{"compound": "NiCa7Mg24O32", "space_group": "R3m", "method": "ML-PBE0", "formation energy [eV/atom]": -2.80}
{"compound": "Hf7Ca2O16", "space_group": "R-3", "system": "Nb_Hf center", "method": "ML-HSE06", "remark": "further charges may be stable", "trap level E_t − E_v (0/+) [eV]": 3.99}
{"compound": "NpRb2KF7", "space_group": "Cm", "method": "ML-r²SCAN", "conduction-band effective mass [mₑ]": 30}
{"compound": "AgAlO2", "space_group": "I-42d", "system": "(110) surface", "method": "an ML model of the study of adsorption in HSE06 (starting from r2SCAN+rVV10's structures)", "hybrid-DFT (HSE06) adsorption energy for *S [eV]": 0.10}